Machine-learning estimates, not calculations

estimated hybrid DFT (HSE06) run on diamond-cubic Ge (space group Fd-3m), Si on Ge's site next to interstitial Mn finished: binding energy of the complex (Si_Ge (q = 0) + Mn_i (q = 0) → (Si_Ge-Mn_i) (q = 0), energy released on pairing) = 0.13 eV
ML-hybrid DFT (HSE06) run on Si2N2O (space group Cmc21), F on O's site next to interstitial Co (remark: shallow levels aren't counted) finished: (+3/+2) defect level above the top of the valence band = 0.27 eV
ML-hybrid DFT (HSE06) run on alpha-quartz germanium dioxide (space group P3121), lanthanum-on-germanium substitution complexed with a beryllium-on-germanium substitution (LaGe–BeGe) (remark: shallow levels aren't counted) finished: (-1/-2) defect level below the bottom of the conduction band = 1.74 eV
ML-estimated hybrid DFT (HSE06) run on monoclinic zirconia (space group P21/c), interstitial carbon complexed with a selenium-on-oxygen substitution (C_i–Se_O) (remark: shallow levels aren't counted) finished: (0/-2) defect level above the top of the valence band = 3.66 eV